Wherever a method is named below, the value is a machine-learned estimate of what it would give, not a calculation or measurement. Some random noise has been added.

For Pt on a lattice site complexed with Pt on a lattice site in Si, we find the ML-HSE06 hybrid DFT binding energy (positive if they attract) (between neutral defects) to be 0.2 eV.
Based on ML-HSE06 hybrid DFT, the interstitial binding energy (relative to the existing neutral cluster and a distant neutral interstitial, positive if bound) for an extra Al atom between lattice sites held at a vacant site bordered by one Se in substitutional positions in diamond-cubic germanium (Fd-3m) is estimated at 4.39 eV.
In the ML-HSE06 hybrid DFT description of the carbon–fluorine complex (C_O–F_O) in MgO (magnesia), the binding energy (isolated defects minus complex) for neutral pair from neutral constituents is about 4.90 eV.
The ML-HSE06 hybrid DFT result for the binding energy (positive if they attract) (between neutral defects) of O on Si's site next to Zr on Ge's site in zinc-blende SiGe (F-43m, an ordered alloy) is about 3.48 eV.
For the niobium–phosphorus complex (Nbᵢ–P(Mg)) in rock salt magnesia, we find the ML-HSE06 hybrid DFT complex binding energy (neutral defects, positive means attraction) to be about 8.2 eV.
Result for an interstitial H atom placed at the NbAl3-on-Si(001) interface (remark: an idealized interface), ML-r2SCAN meta-GGA level, segregation energy (final minus initial energy as the dopant leaves the semiconductor interior for the best interface site): -0.33 eV.
In ML-HSE06 hybrid DFT, the association energy for neutral pair from neutral constituents (positive means attraction) associated with the (Si(Ge) + Liᵢ) complex in diamond-cubic germanium (Fd3̄m, No. 227) is 0.5 eV.
The entry for RuAl(110) on baddeleyite-structured HfO2(111) with 8.2 atoms/nm² of H between them (remark: not checked against measurements) records the ML-r2SCAN meta-GGA work of separation as 0.85 J/m2.
ML-HSE06 hybrid DFT trap binding energy (last interstitial only, all species neutral, positive if trapped) for diamond-cubic Ge (Fd-3m) containing N at an interstitial site attached to the Sb4V complex: 1.3 eV.
